Surrogate-model predictions

Crystal; Space group; Case; Functional; Complex binding energy with E_F at the valence band's top [eV]
Cu2O; Pn-3m; complex of an extra H atom between lattice sites and Ge on the Cu sublattice at nearest-neighbour separation; estimated HSE06; -0.5